Estimates for ideal, clean interfaces

Within estimated r2SCAN+rVV10, ZnTiO₃ (0001) [R3̄] covered by Ta₃B₂ (110) [P4/mbm] (remark: this method failed a lab check: work of separation) is found to have an ideal work of separation (W_sep) of 2.31 J/m².

ZnS (111)A [F4̄3m] covered by RhSi (111) [P2₁3] was studied in estimated r2SCAN+rVV10 (remark: this method failed a lab check: work of separation), where its ideal work of separation (W_sep) equals 1.72 J/m².

Within estimated r2SCAN+rVV10, Ru (0001) [P6₃/mmc] covered by PdSi (011) [Pnma] is found to have an ideal work of separation (W_sep) of 3.68 J/m².

Within estimated r2SCAN+rVV10, Im-3m Ta(110) on P-421m AgYTe2(001) (remark: this method failed a lab check: work of separation) is found to have an ideal work of separation (W_sep) of 1.9 J/m².

TiO₂ (101) [I4₁/amd] covered by Pt₂Ge (101̄0) [P6̄2m] was studied in estimated r2SCAN+rVV10 (remark: this method failed a lab check: work of separation), where its ideal work of separation (W_sep) equals 0.73 J/m².

Y₃TaO₇ (100) [C222₁] covered by LaCuO₃ (112̄0) [R3̄c] was studied in estimated r2SCAN+rVV10 (remark: this method failed a lab check: work of separation), where its ideal work of separation (W_sep) equals 1.28 J/m².

LaAlO₃ (112̄0) [R3̄c] covered by Pd₃B (001) [Pnma] was studied in estimated r2SCAN+rVV10 (remark: this method failed a lab check: work of separation), where its ideal work of separation (W_sep) equals 1.86 J/m².

Within estimated r2SCAN+rVV10, AlB₂ (0001) [P6/mmm] covered by IrO₂ (100) [P4₂/mnm] is found to have an ideal work of separation (W_sep) of 6.03 J/m².

Within estimated r2SCAN+rVV10, CoSn (101̄0) [P6/mmm] covered by MgPd (110) [Pm3̄m] is found to have an ideal work of separation (W_sep) of 2.36 J/m².

Within estimated r2SCAN+rVV10, GaP (111)B [F4̄3m] covered by AuZn (111) [Pm3̄m] (remark: this method failed a lab check: work of separation) is found to have an ideal work of separation (W_sep) of 1.99 J/m².

Hf₃Te₂ (001) [I4/mmm] covered by Pd₂Si (112̄1) [P6̄2m] was studied in estimated r2SCAN+rVV10, where its ideal work of separation (W_sep) equals 0.75 J/m².

R-3m PdCoO2(0001) on P4/mbm Hf3Ge2(110) was studied in estimated r2SCAN+rVV10, where its ideal work of separation (W_sep) equals 5.4 J/m².